Surrogate-model predictions

Hf (0001)/Sr2TiO4 (001) (K2NiF4 type) / ML-estimated r2SCAN+rVV10 (remark: this method failed a lab check: a work of adhesion's change between two substrates) / work of separation W_sep 1.67 J m-2
Fm-3m HgF2(111) on P4/mmm K2PdCl4(100) / ML-estimated r2SCAN+rVV10 / work of separation W_sep 0.35 J m-2